Surrogate-model predictions for possibly hypothetical materials.

With ML-r2SCAN, we obtain for NaLi2CeSb2 (P-3m1) (temperature: 300) a direction-averaged phonon thermal conductivity of the isotopically pure crystal at room temperature from the Boltzmann transport equation with r2SCAN of 3.5 W/m·K. Calculations on ScZnSb2 (Fm-3m) with ML-PBEsol yield a bulk resistivity at room temperature of 29.1 μΩ cm. Calculations on Bi(0001)/Sr-ended orthorhombic perovskite-structured SrZrO3(010) with ML-r2SCAN+rVV10 with HSE06 band edges yield an electron injection barrier of 3.04 eV. Calculations on amorphous Ta0.4Al0.38Hf0.22O2.01 with ML-r2SCAN+rVV10 (remark: a learned potential made the glass) yield a Young's modulus of 121 GPa. Calculations on TaFeAcSrO6 (P1, No. 1) with ML-r2SCAN+U yield an effective mass of electrons of 3.5 m_e. Calculations on the (01-15) surface of Ta2O3(SeO4)2 (R-3m) with ML-r2SCAN+rVV10 yield a VBM depth below vacuum of 8.32 eV. With ML-r2SCAN+rVV10, we obtain for Cs2UO2Cl4 (C2/m) an incompressibility of 17.7 GPa. With ML-r2SCAN+rVV10, we obtain for RuAl(110)/rock salt-structured CaO(001) (remark: this method failed a lab check) a work of separation W_sep of 1.05 J m-2. With ML-r2SCAN, we obtain for an ordered Ta1.5Nb0.5Ru(170) slab (Cmmm, No. 65) a surface energy of 2.92 J m-2. With ML-r2SCAN, we obtain for Ni6Ba6Ge3As2P3 (P6_3/mmc, No. 194) a shear modulus of 32.8 GPa. Calculations on cubic YIr2(100)/tetragonal MgF2(101) with ML-r2SCAN+rVV10 (remark: this method failed a lab check) yield a work of separation W_sep of 1.12 J m-2. With ML-HSE06, we obtain for GeSi3H2Br2 (C2/m, No. 12) an estimated electronic band gap of 2.25 eV. Calculations on the trigonal Ta2C(01-11)/orthorhombic antiperovskite Sr3SiO(010) interface with ML-r2SCAN+rVV10 with HSE06 band edges (remark: this method failed a lab check) yield an electron injection barrier of 0.73 eV. With ML-r2SCAN+rVV10, we obtain for a Lu5Ge3(112) slab (I4/mcm, No. 140) a work function φ of 3.13 eV. With ML-r2SCAN with HSE06's shift, we obtain for amorphous Bi0.6Ti0.23Al0.1Ge0.07O1.65 (remark: a learned potential made the glass; this method failed a lab check) an estimated E_g (Tauc) of 3.57 eV. With ML-r2SCAN, we obtain for Na4MgC2N7 (I4/mmm, No. 139) (remark: without LO-TO splitting) a highest phonon wavenumber at q = 0 (without LO–TO splitting) of 2152 cm^-1.